Estimated by a model fitted to DFT

According to ML-r2SCAN+rVV10, I41md NbP(101) on I4/mmm In(110) has a W_sep of 2.02 J m-2.
At the ML-r2SCAN+rVV10 level, a cubic KCl(110)/cubic CuI(110) stack shows a W_sep of 0.47 J m-2.
At the ML-r2SCAN+rVV10 level, Fm-3m Rh2P(100) on Pnma NiSi(001) shows a W_sep of 4.76 J m-2.
According to ML-r2SCAN+rVV10, the Y(0001)–TaC(110) interface (remark: this method has passed no lab check, and failed one on pairs that react) has a W_sep of 4.65 J m-2.
At the ML-r2SCAN+rVV10 level, Fm-3m Pt(100) on R-3m B13C2(0001) shows a W_sep of 5 J m-2.
At the ML-r2SCAN+rVV10 level, an orthorhombic Sr3Sn2O7(100)/tetragonal CdSnP2(100) stack shows a W_sep of 0.73 J m-2.
According to ML-r2SCAN+rVV10, a half-Heusler NbFeSb(100)/cubic BaZrO3(100) stack has a W_sep of 1.54 J m-2.
According to ML-r2SCAN+rVV10, a fcc Cu(111)/cubic CsAu(110) stack (remark: this method failed a lab check: work of separation) has a W_sep of 1.14 J m-2.
At the ML-r2SCAN+rVV10 level, a trigonal Co2AlSi2(0001)/orthorhombic ScGe(001) stack shows a W_sep of 2.43 J m-2.
At the ML-r2SCAN+rVV10 level, the Sc(0001)–Al-terminated Nb2AlC(0001) interface (remark: this method has passed no lab check, and failed one on pairs that react) shows a W_sep of 3.32 J m-2.
At the ML-r2SCAN+rVV10 level, an orthorhombic NiGe(001)/tetragonal Mo2N(001) stack shows a W_sep of 2.91 J m-2.
At the ML-r2SCAN+rVV10 level, P21/m MoTe2(001) on P4/mcc NbTe4(100) shows a W_sep of 0.34 J m-2.
According to ML-r2SCAN+rVV10, a tetragonal Ta2B(101)/face-centered cubic Pd(111) stack has a W_sep of 5.03 J m-2.
At the ML-r2SCAN+rVV10 level, a tetragonal AlInAs2(112) [zincblende (110)]/cubic perovskite KMgH3(110) stack shows a W_sep of 1.07 J m-2.
At the ML-r2SCAN+rVV10 level, a trigonal Tm2O2S(0001)/trigonal GaPO4(0001) stack shows a W_sep of 1.47 J m-2.
At the ML-r2SCAN+rVV10 level, a tetragonal Hf2Si(101)/hexagonal Mg(0001) stack shows a W_sep of 1.93 J m-2.
According to ML-r2SCAN+rVV10, a trigonal Rb2PtC2(10-10)/monoclinic BiVO4(010) stack has a W_sep of 0.67 J m-2.
At the ML-r2SCAN+rVV10 level, a monoclinic Ni3Sn4(001)/cubic CrN(100) stack (remark: this method failed a lab check: work of separation) shows a W_sep of 1.75 J m-2.
At the ML-r2SCAN+rVV10 level, a cubic LaZn(110)/orthorhombic AlGaN2(010) [wurtzite (10-10)] stack (remark: this method failed a lab check: work of separation) shows a W_sep of 2.78 J m-2.
At the ML-r2SCAN+rVV10 level, a pyrite-type PdAs2(100)/tetragonal LaOBr(001) stack (remark: this method failed a lab check: work of separation) shows a W_sep of 0.46 J m-2.
At the ML-r2SCAN+rVV10 level, a trigonal La2O3(0001)/trigonal SiO2(10-11) stack shows a W_sep of 2.85 J m-2.
According to ML-r2SCAN+rVV10, an orthorhombic Fe3Al2Si4(001)/hexagonal Tm(10-10) stack has a W_sep of 3.7 J m-2.
At the ML-r2SCAN+rVV10 level, a cubic LaMg(110)/hexagonal WS2(0001) stack (remark: this method failed a lab check: work of separation) shows a W_sep of 1.08 J m-2.
According to ML-r2SCAN+rVV10, a fcc Cu(111)/tetragonal CoPt(100) stack has a W_sep of 3.68 J m-2.
According to ML-r2SCAN+rVV10, a trigonal Pr2O3(0001)/hexagonal TlInS2(0001) stack has a W_sep of 0.33 J m-2.
According to ML-r2SCAN+rVV10, an InSe(0001) (P-6m2)/cubic BaF2(111) stack has a W_sep of 0.22 J m-2.
At the ML-r2SCAN+rVV10 level, a trigonal BaMg2P2(0001)/rhombohedral Sb2Te3(0001) stack shows a W_sep of 0.55 J m-2.
At the ML-r2SCAN+rVV10 level, an orthorhombic PtGe(001)/rhombohedral CdCN2(11-20) stack (remark: this method failed a lab check: work of separation) shows a W_sep of 1.07 J m-2.
According to ML-r2SCAN+rVV10, a MAX-phase V2GaC(10-10)/orthorhombic Ba2ZnSb2(011) stack (remark: this method failed a lab check: work of separation) has a W_sep of 1.06 J m-2.
According to ML-r2SCAN+rVV10, a cubic YIr2(111)/CsCl-type TbMg(110) stack has a W_sep of 2.85 J m-2.
At the ML-r2SCAN+rVV10 level, a cubic Si(100)/tetragonal Rb2HgO2(001) stack shows a W_sep of 0.29 J m-2.
At the ML-r2SCAN+rVV10 level, Pca21 PtGeSe(010) on Pm-3m BaSnO3(100) shows a W_sep of 0.62 J m-2.